# Learned estimates of DFT results for known or invented materials (not calculations)

Crystal & Space group & Method & Result \\
\hline
K2Ca(CN)4 & P21/c & ML-r2SCAN & average electron effective mass 2.9 m₀ \\
Hf10 La6 S20 Se6 Tl1 & C2/m & ML-r2SCAN & formation energy per atom -1.94 eV/atom \\